Estimates for ideal, clean interfaces

crystal	theory	remark	result
MoC(11-20)/YPO4(110)	ML-estimated r²SCAN+rVV10	this method failed a lab check: work of separation	work of interfacial separation 1.78 J/m²
LuIr2(111)/MgAl2C2(0001)	ML-estimated r²SCAN+rVV10	this method failed a lab check: work of separation	work of interfacial separation 2.73 J/m²
Ce(111) on LaInO3(100) (orthorhombic perovskite structure)	ML-estimated r²SCAN+rVV10	this method failed a lab check: a work of adhesion's change between two substrates	work of separation (WoS) 3.04 J/m²
NbB2(0001)/CuAlSe2(101)	ML-estimated r²SCAN+rVV10	this method failed a lab check: work of separation	work of interfacial separation 2.38 J/m²
LaSb(100)/Bi2Ru2O7(100)	ML-estimated r²SCAN+rVV10	-	work of interfacial separation 1.71 J/m²
Pm-3m HfRu(111) on Fdd2 Sr3As4(010)	ML-estimated r²SCAN+rVV10	this method failed a lab check: work of separation	work of interfacial separation 2.49 J/m²
Ca2Si(001)/Zr3GeO8(001)	ML-estimated r²SCAN+rVV10	-	work of interfacial separation 1.61 J/m²
WP2(010)/YGa2(11-20)	ML-estimated r²SCAN+rVV10	-	work of interfacial separation 1.96 J/m²
BaNbO3(100)/Pt2Si(101)	ML-estimated r²SCAN+rVV10	-	work of interfacial separation 1.78 J/m²
Pt5Se4(001)/BeTe(110)	ML-estimated r²SCAN+rVV10	this method failed a lab check: work of separation	work of interfacial separation 0.47 J/m²
PaAs2(001)/Ag2SO4(011)	ML-estimated r²SCAN+rVV10	this method failed a lab check: work of separation	work of interfacial separation 1.43 J/m²
TiN(001)/MoB2(01−12)	ML-estimated r²SCAN+rVV10	this method has passed no lab check, and failed one on pairs that react	work of separation (WoS) 2.09 J/m²